Estimated by a model fitted to DFT

Crystal, Theory, Remark, Result
I4/mcm Mo5Ge3 (110) on a Fm-3m Rh (111) substrate, ML-predicted r2SCAN+rVV10, -, work per unit area to separate the interface into two free surfaces 4.5 J m-2
Im-3m Cr (110) on a P63mc CdSe (10-10) substrate, ML-predicted r2SCAN+rVV10, this method failed a lab check: work of separation, work per unit area to separate the interface into two free surfaces 1.53 J m-2
I4/mcm Ta2Ni (211) on a Pnma Cr3C2 (001) substrate, ML-predicted r2SCAN+rVV10, -, work per unit area to separate the interface into two free surfaces 5.51 J m-2
I4/m Ti5Se4(100) on R-3m RbNdO2(0001), ML-predicted r2SCAN+rVV10, this method failed a lab check: work of separation, work per unit area to separate the interface into two free surfaces 0.35 J m-2
Pm-3m NdZn(110) on P-3m1 AgScSe2(10-12), ML-predicted r2SCAN+rVV10, this method failed a lab check: work of separation, work per unit area to separate the interface into two free surfaces 1.5 J m-2
interface between La (111) and Ca-ended orthorhombic perovskite-structured CaSnO3 (010), ML-predicted r2SCAN+rVV10, this method failed a lab check: a work of adhesion's change between two substrates, reversible work per unit area to separate the interface into two free surfaces 1.46 J m-2
I41md NbP (103) on a P-3m1 Ta2C (10-10) substrate, ML-predicted r2SCAN+rVV10, -, work per unit area to separate the interface into two free surfaces 4.44 J m-2
R-3m KLaTe2(10-14) on P42/mnm ZnSb2O6(100), ML-predicted r2SCAN+rVV10, -, work per unit area to separate the interface into two free surfaces 1.1 J m-2
C2/m AlNbO4(110) on Cmc21 K2Se3(100), ML-predicted r2SCAN+rVV10, -, work per unit area to separate the interface into two free surfaces 0.78 J m-2
P-3m1 Ta2C(10-10) on Fddd Ag2SO4(111), ML-predicted r2SCAN+rVV10, this method failed a lab check: work of separation, work per unit area to separate the interface into two free surfaces 3.02 J m-2
Cmce KO(010) on Fm-3m NiO(100), ML-predicted r2SCAN+rVV10, -, work per unit area to separate the interface into two free surfaces 0.57 J m-2
I4/mcm Mo2B (101) on an I4/mmm Bi2O2Te (112) substrate, ML-predicted r2SCAN+rVV10, this method failed a lab check: work of separation, work per unit area to separate the interface into two free surfaces 2.48 J m-2
P-3m1 Rb2PtC2(11-20) on P63/mmc LiO(0001), ML-predicted r2SCAN+rVV10, -, work per unit area to separate the interface into two free surfaces 0.94 J m-2
P63/mmc Co (0001) on a P63/mmc Ta4AlC3 (0001) substrate, ML-predicted r2SCAN+rVV10, -, work per unit area to separate the interface into two free surfaces 5.06 J m-2
Fm-3m ThGe(100) on F-43m AlAs(110), ML-predicted r2SCAN+rVV10, this method failed a lab check: work of separation, work per unit area to separate the interface into two free surfaces 1.07 J m-2
I41/amd Mo2N (101) on a Pm-3m MgAg (110) substrate, ML-predicted r2SCAN+rVV10, -, work per unit area to separate the interface into two free surfaces 2.93 J m-2